Q: What does ML-r2SCAN+rVV10 give for the (111) surface of TeO2 (tellurium dioxide) (space group C2/m, No. 12) (from the bulk band edges)?
A: The EA is 3.0 eV.

Task: estimate the ML-HSE06 result for a (10-14)-oriented AgBiO2 surface (space group R-3m, No. 166) (from the bulk band edges).
Answer: EA 3.1 eV

Task: estimate the ML-HSE06 result for a (11-2)-oriented ZnSbO3F surface (space group Cm, No. 8) (from the bulk band edges).
Answer: EA 5.8 eV

Q: What does ML-HSE06 give for a (211)-oriented CeN2O4 surface (space group Fd-3m, No. 227) (from the bulk band edges)?
A: The EA is 4.3 eV.

Q: What does ML-r2SCAN+rVV10 give for the (001) surface of Cs4PbO3 (space group P21) (from the bulk band edges)?
A: The EA is -0.1 eV.

Q: What does ML-r2SCAN+U give for a (0001)-oriented CaPt(BO3)2 surface (space group R-3, No. 148) (from the bulk band edges)?
A: The EA is 1.3 eV.

Task: estimate the ML-r2SCAN+rVV10 result for a (111)-oriented C10H12ScN2O6 surface (space group C2/c, No. 15) (from the bulk band edges).
Answer: EA 2.9 eV

Q: What does ML-HSE06 give for the (110) surface of In3AlAs4 (space group P-43m) (from the bulk band edges)?
A: The EA is 4.3 eV.

Q: What does ML-r2SCAN+rVV10 give for the (001) surface of BaNi2Se4 (space group P21/m) (from the bulk band edges)?
A: The EA is 2.5 eV.

Q: What does ML-r2SCAN give for a (112)-oriented Dy4S3O3 surface (space group Pmn2_1, No. 31) (from the bulk band edges) (remark: 4f levels left out)?
A: The EA is 3.3 eV.

Q: What does ML-r2SCAN give for the (010) surface of LuWO4Cl (space group P-1) (from the bulk band edges)?
A: The EA is 4.6 eV.

Q: What does ML-HSE06 give for a (001)-oriented GdPaO4 surface (space group I4_1/amd, No. 141) (from the bulk band edges)?
A: The EA is 2.7 eV.

Q: What does ML-r2SCAN give for a (101)-oriented SrMgO2 surface (space group I4_1/amd, No. 141) (from the bulk band edges)?
A: The EA is 0.0 eV.

Q: What does ML-r2SCAN give for the (001) surface of RbZn2(HTeO4)(TeO4) (space group P-1) (from the bulk band edges)?
A: The EA is 2.1 eV.

Task: estimate the ML-HSE06 result for a (110)-oriented Cd4B6O12Te surface (space group I-43m, No. 217) (from the bulk band edges).
Answer: EA 3.1 eV

Task: estimate the ML-r2SCAN result for a (10-10)-oriented CaBAsO5 surface (space group P3_221, No. 154) (from the bulk band edges).
Answer: EA 3.6 eV

Task: estimate the ML-HSE06 result for a (102)-oriented BaCuAsS4 surface (space group I-4, No. 82) (from the bulk band edges).
Answer: EA 3.7 eV

Q: What does ML-HSE06 give for a (010)-oriented MnV2O7 surface (space group Cmc2_1, No. 36) (from the bulk band edges)?
A: The EA is 6.8 eV.

Task: estimate the ML-HSE06 result for a (10-14)-oriented TlTbSe2 surface (space group R-3m, No. 166) (from the bulk band edges) (remark: 4f levels left out).
Answer: EA 2.8 eV

Task: estimate the ML-r2SCAN result for a (010)-oriented Li2CdSnSeS3 surface (space group Cm, No. 8) (from the bulk band edges).
Answer: EA 4.3 eV

Q: What does ML-HSE06 give for a (210)-oriented ordered InSb0.25As0.75 surface (space group P-43m, No. 215) (from the bulk band edges)?
A: The EA is 4.7 eV.

Q: What does ML-HSE06 give for a (10-11)-oriented Mg3GdInS6 surface (space group R-3c, No. 167) (from the bulk band edges)?
A: The EA is 3.7 eV.

Task: estimate the ML-r2SCAN+U result for the (01-12) surface of CaAl4O8 (space group R-3m) (from the bulk band edges).
Answer: EA 4.5 eV

Q: What does ML-HSE06 give for the (010) surface of LaPO4 (space group P21/c) (from the bulk band edges)?
A: The EA is 1.1 eV.

Task: estimate the ML-HSE06 result for the (10-1) surface of ScVO2(O2) (space group P-1, No. 2) (from the bulk band edges).
Answer: EA 4.2 eV

Task: estimate the ML-r2SCAN result for a (10-10)-oriented La3FeRhS7 surface (space group P6_3, No. 173) (from the bulk band edges).
Answer: EA 4.4 eV

Task: estimate the ML-r2SCAN+U result for a (010)-oriented Sr2Co(SeO3)3 surface (space group P-1, No. 2) (from the bulk band edges).
Answer: EA 2.3 eV

Task: estimate the ML-r2SCAN result for a (010)-oriented Sr2CdHfSe5 surface (space group Cmc2_1, No. 36) (from the bulk band edges).
Answer: EA 4.8 eV

Q: What does ML-r2SCAN+rVV10 give for a (101)-oriented Ag2CdMoSe2S2 surface (space group Fmm2, No. 42) (from the bulk band edges)?
A: The EA is 4.8 eV.

Q: What does ML-r2SCAN give for the (11-20) surface of ZnTiF6 (zinc hexafluorotitanate) (space group R-3, No. 148) (from the bulk band edges)?
A: The EA is 5.8 eV.

Task: estimate the ML-r2SCAN result for a (11-20)-oriented CuRhS2 surface (space group R-3m, No. 166) (from the bulk band edges).
Answer: EA 4.9 eV

Q: What does ML-r2SCAN+U+rVV10 give for a (001)-oriented MnTe2F12 surface (space group P-1, No. 2) (from the bulk band edges)?
A: The EA is 5.2 eV.